Surrogate-model predictions

We ran ML-predicted r²SCAN+rVV10 on P42/mnm MoO2(100) on I4/mcm Hf2Si(101) and found that its work of separation is 3.5 J/m2.
We ran ML-predicted r²SCAN+rVV10 on Cmcm CrB(111) on Fm-3m PrN(100) (remark: this method failed a lab check: work of separation) and found that its work of separation is 1.77 J/m2.